Product: Ho2MnCoSe5.5O0.5
ML-estimated static dielectric constant: 29.7
Product: Fe2 H3 O5 Sr1
ML-estimated static dielectric constant: 32.0
Product: Hg2 Ni1 O7 Si2
ML-estimated static dielectric constant: 8.5
Product: LiTbVO6
ML-estimated static dielectric constant: 14.5